| compound | symmetry | method | result |
|---|---|---|---|
| Ba$_2$Ca$_3$Mg$_6$ | P4/nmm | ML-r²SCAN | plasma frequency 3.1 eV |
| YRh$_3$C | Pm$\bar{3}$m | ML-PBEsol | estimated E$_g$ 0.0 eV |